junction between Hg0.625Zn0.375Se0.125Te0.875 and Hg0.625Cd0.375S0.375Te0.625 on a (001) Zn0.4375Cd0.5625Te substrate; ML-HSE06 with spin–orbit coupling (remark: this method failed a lab check); conduction band discontinuity ΔEc (positive if higher in Hg0.625Cd0.375S0.375Te0.625) -0.26 eV
junction between InAsP (56.25% P) and InAlAs (81.25% In) on a (110) InP substrate; ML-HSE06 with spin–orbit coupling (remark: this method failed a lab check); conduction band discontinuity ΔEc (positive if higher in In0.8125Al0.1875As) 0.01 eV
junction between Si and InGaP (37.5% In) on a (001) Si0.5Ge0.5 substrate; ML-HSE06 with spin–orbit coupling (remark: this method failed a lab check); conduction band discontinuity ΔEc (positive if higher in In0.375Ga0.625P) 0.70 eV
Al0.8125Ga0.1875As0.125P0.875/GaAs on In0.3125Ga0.6875P(001); ML-HSE06 with spin–orbit coupling (remark: this method failed a lab check); conduction band discontinuity ΔEc (positive if higher in GaAs) 0.28 eV
junction between InGaAs (62.5% In) and InAsP (87.5% P) on a (001) GaAs substrate; ML-HSE06 with spin–orbit coupling (remark: this method failed a lab check); conduction band discontinuity ΔEc (positive if higher in InAs0.125P0.875) 0.27 eV
junction between AlGaN (93.75% Al) and ZnO on a (10−10) In0.1875Al0.8125N substrate; ML-HSE06 with spin–orbit coupling (remark: this method failed a lab check); conduction band discontinuity ΔEc (positive if higher in ZnO) -1.42 eV
junction between SiGe (90.625% Ge) and GaAs on a (110) GaSb substrate; ML-HSE06 with spin–orbit coupling (remark: this method failed a lab check); conduction band discontinuity ΔEc (positive if higher in GaAs) 0.07 eV
junction between In0.5Al0.125Ga0.375As and In0.5Ga0.5As0.5P0.5 on a (110) InP substrate; ML-HSE06 with spin–orbit coupling (remark: this method failed a lab check); conduction band discontinuity ΔEc (positive if higher in In0.5Ga0.5As0.5P0.5) 0.02 eV
junction between InP and AlAsP (25% P) on a (110) In0.6875Al0.3125P substrate; ML-HSE06 with spin–orbit coupling (remark: this method failed a lab check); conduction band discontinuity ΔEc (positive if higher in AlAs0.75P0.25) 0.24 eV
junction between GaN and InP on a (0001) GaN substrate; ML-HSE06 with spin–orbit coupling (remark: this method failed a lab check); conduction band discontinuity ΔEc (positive if higher in InP) -0.41 eV
junction between InGaAs (12.5% In) and AlAsP (50% P) on a (110) ZnSe0.5Te0.5 substrate; ML-HSE06 with spin–orbit coupling (remark: this method failed a lab check); conduction band discontinuity ΔEc (positive if higher in AlAs0.5P0.5) 0.45 eV
junction between InAlSb (50% In) and In0.5625Al0.25Ga0.1875As on a (001) InP substrate; ML-HSE06 with spin–orbit coupling (remark: this method failed a lab check); conduction band discontinuity ΔEc (positive if higher in In0.5625Al0.25Ga0.1875As) -0.60 eV
junction between InGaP (50% In) and HgZnSe (12.5% Hg) on a (110) InAs substrate; ML-HSE06 with spin–orbit coupling (remark: this method failed a lab check); conduction band discontinuity ΔEc (positive if higher in Hg0.125Zn0.875Se) 0.00 eV
junction between InGaP (25% In) and AlGaAs (56.25% Al) on a (110) Si substrate; ML-HSE06 with spin–orbit coupling (remark: this method failed a lab check); conduction band discontinuity ΔEc (positive if higher in Al0.5625Ga0.4375As) -0.16 eV
junction between AlAsP (6.25% P) and InGaAs (43.75% In) on a (001) InP substrate; ML-HSE06 with spin–orbit coupling (remark: this method failed a lab check); conduction band discontinuity ΔEc (positive if higher in In0.4375Ga0.5625As) -0.56 eV
In0.5Al0.0625Ga0.4375As/In0.3125Al0.6875As on GaAs0.3125Sb0.6875(110); ML-HSE06 with spin–orbit coupling (remark: this method failed a lab check); conduction band discontinuity ΔEc (positive if higher in In0.3125Al0.6875As) 0.64 eV